Estimated by a model fitted to DFT

At the surrogate r2SCAN+rVV10 level, hexagonal NiSb(101̄0) grown on anti-ThCr2Si2-type Gd₂BiO₂(001) shows a work of separation of 2.19 J/m².
According to surrogate r2SCAN+rVV10, hexagonal HfB₂(112̄0) grown on hexagonal WN(101̄0) has a work of separation of 2.54 J/m².
According to surrogate r2SCAN+rVV10, NaCl-type PaAs(100) grown on cubic CoGa(111) has a work of separation of 3.5 J/m².
According to surrogate r2SCAN+rVV10, TiSi₂(001) [Cmcm] grown on orthorhombic IrGe(001) has a work of separation of 2.81 J/m².